At the ML-r2SCAN and r2SCAN+rVV10 level, LaHCl2 (space group P63/mmc) shows an ionic permittivity of 4.19.

At the ML-r2SCAN and HSE06 level, F6 Ir1 Mg1 (space group R-3) shows an ionic permittivity of 2.32.

According to ML-r2SCAN, Mg2LaVN4 (space group Pmn21) has an ionic permittivity of 9.0.

According to ML-r2SCAN, RbHTeOF4 (space group P21) has an ionic permittivity of 3.87.

According to ML-r2SCAN, Cs3Li3Sb2F12 (space group P-31c) has an ionic permittivity of 6.7.

At the ML-r2SCAN and r2SCAN+rVV10 level, Bi4 Cl18 Na3 Ru1 Se2 U3 (space group Cm) shows an ionic permittivity of 5.1.

At the ML-r2SCAN and r2SCAN+rVV10 level, Mg1 Se1 (space group P6_422) shows an ionic permittivity of 5.2.

At the ML-r2SCAN level, N2 O1 Ti2 (space group P6_3mc) shows an ionic permittivity of 50.

According to ML-r2SCAN and r2SCAN+rVV10, Ag1 Cd2 In1 Se4 (space group Cm) has an ionic permittivity of 3.64.

At the ML-r2SCAN and r2SCAN+rVV10 level, Ba5 Se4 Te1 (space group Immm) shows an ionic permittivity of 7.1.

At the ML-r2SCAN+U level, Ga3 O7 Zn1 (space group R-3) shows an ionic permittivity of 6.3.

According to ML-r2SCAN, La2B4O9 (space group P-1) has an ionic permittivity of 8.8.

At the ML-r2SCAN level, Be2 F5 Rb1 (space group C2) shows an ionic permittivity of 2.77.

At the ML-r2SCAN level, S16 Te2 Tl2 W3 (space group C2/c) shows an ionic permittivity of 5.1.

At the ML-r2SCAN level, Cu2 Mg3 S4 (space group P4_2/nmc) shows an ionic permittivity of 4.58.

According to ML-r2SCAN+U and HSE06, Ge1 Ni1 O10 Rb1 Si3 (space group P-1) has an ionic permittivity of 3.92.

At the ML-PBEsol+U level, Ba3Fe2O6 (space group I4/mmm) shows an ionic permittivity of 14.5.

According to ML-r2SCAN and r2SCAN+rVV10, Ge1 Hg1 Te4 Tl2 (space group I-42m) has an ionic permittivity of 17.3.

At the ML-r2SCAN and r2SCAN+rVV10 level, SrScAgSe3 (space group Cmcm) shows an ionic permittivity of 14.9.

At the ML-r2SCAN level, La10Si6Ge4O35 (space group P-1) shows an ionic permittivity of 12.4.

At the ML-r2SCAN level, O8 Pb1 Ti3 (space group Cm) shows an ionic permittivity of 33.1.

At the ML-r2SCAN+U and HSE06 level, F12 K1 Na3 Ni4 (space group P2_12_12_1) shows an ionic permittivity of 4.03.

According to ML-r2SCAN, Ca3 In2 N4 (space group P2_1/c) has an ionic permittivity of 12.7.

At the ML-r2SCAN and HSE06 level, Ag1 B1 O5 Si1 Zn1 (space group I-4) shows an ionic permittivity of 3.64.

At the ML-r2SCAN+U and HSE06 level, CrAs2O6 (space group C2/c) shows an ionic permittivity of 4.36.

At the ML-r2SCAN level, K1 Mo1 O4 Y1 (space group Pnma) shows an ionic permittivity of 11.0.

According to ML-r2SCAN+U and HSE06, La4 O22 V5 W4 (space group P-1) has an ionic permittivity of 14.9.

At the ML-r2SCAN level, BaAu2HfS4 (space group I222) shows an ionic permittivity of 7.0.

At the ML-r2SCAN+U and HSE06 level, F7 Tl4 W1 (space group C2/m) shows an ionic permittivity of 12.1.

According to ML-r2SCAN, Ca2 La1 O6 Ta1 (space group R3) has an ionic permittivity of 16.1.

According to ML-r2SCAN, Ag1 O4 P1 Zn1 (space group I-4) has an ionic permittivity of 3.96.

At the ML-r2SCAN level, Ag2 Ba1 S4 Zr1 (space group I222) shows an ionic permittivity of 7.3.